Rough figures, taken from calculations and perturbed at random.

Result for Ga-vacancy-assisted migration of Ga-site Sn in wurtzite GaN (-2 charge state), approximate r2SCAN level, maximum E_saddle among steps that move the dopant: about 1.4 eV.
Modelling Al-vacancy-assisted migration of Al-site Sc in corundum Al2O3 (-3 charge state) with approximate HSE06, one finds that the maximum E_saddle among steps that move the dopant is 2.60 eV.
According to approximate r2SCAN, the maximum E_saddle among steps that move the dopant for Zn-vacancy-assisted migration of Zn-site Sn in zinc-blende ZnSe (neutral) equals about 0.80 eV.
The approximate r2SCAN prediction for the maximum E_saddle among steps that move the dopant of N migration by the vacancy mechanism in SiO2 (P3221, α-quartz, on O's site, paired with a vacancy of O, charge +1) (remark: r2SCAN's barrier changed by -0.33 eV from the smaller supercell to the larger, so it may not be converged in the cell's size; In r2SCAN a form with the empty site further from the guest, or the host further rearranged, lies up to 1.1 eV below the lowest compact form; The r2SCAN search in 72 sites also met a path whose top is at only about 3.4 eV) is 4.24 eV.
In the case of Hf-vacancy-assisted migration of Hf-site Ti in monoclinic HfO2 (-4 charge state), the maximum E_saddle among steps that move the dopant from approximate HSE06 is about 2.66 eV.
The entry for O-vacancy-assisted migration of O-site C in monoclinic HfO2 (neutral) records the approximate HSE06 maximum E_saddle among steps that move the dopant as 3.26 eV.
Evaluating the maximum E_saddle among steps that move the dopant for O-vacancy-assisted migration of O-site Cl in rutile SnO2 (+1 charge state) (remark: The lowest form has the vacancy as far from the guest as the definition allows, so they may repel, and be kept together only by the definition) with approximate HSE06 gives 2.15 eV.
Note that the approximate HSE06 maximum E_saddle among steps that move the dopant for Al migration by the vacancy mechanism in ZrO2 (P21/c, monoclinic, on Zr's site, paired with a vacancy of Zr, charge -5) (remark: The guest and the vacancy have formal charges of one sign, so they may repel, and be kept together only by the definition) is about 2.02 eV.
Based on approximate r2SCAN, the maximum E_saddle among steps that move the dopant for Al-vacancy-assisted migration of Al-site Ag in fcc Al is estimated at about 0.2 eV.
Turning to In-vacancy-assisted migration of In-site Ge in zinc-blende InP (-2 charge state), the approximate r2SCAN maximum E_saddle among steps that move the dopant amounts to 2.8 eV.
Approximate HSE06 predicts the maximum E_saddle among steps that move the dopant for Sc-vacancy-assisted migration of Sc-site Sn in bixbyite Sc2O3 (-2 charge state) to be about 2.85 eV.
Within approximate r2SCAN, the maximum E_saddle among steps that move the dopant for Ni-vacancy-assisted migration of Ni-site Ge in fluorite-type NiSi2 (remark: In r2SCAN the search met a form with two or more host atoms on other elements' sites, 3.1 eV under the path's top) comes to 0.55 eV.
Within approximate HSE06, the maximum E_saddle among steps that move the dopant for Ga-vacancy-assisted migration of Ga-site Si in zinc-blende GaSb (-2 charge state) comes to 2.6 eV.
For Si-vacancy-assisted migration of Si-site Ga in 4H-SiC (-2 charge state, unpaired electrons: 3) (remark: The lowest form has the vacancy as far from the guest as the definition allows, so they may repel, and be kept together only by the definition; At the lowest form or the saddle a carrier is only weakly bound, and spreads over much of the supercell; If the spin changes on the way, to 1 unpaired electrons, the barrier in r2SCAN could be as low as 3.64 eV; If the spin changes on the way, to 1 unpaired electrons, the barrier in HSE06 could be as low as 3.52 eV), approximate r2SCAN gives the maximum E_saddle among steps that move the dopant as 2.93 eV.
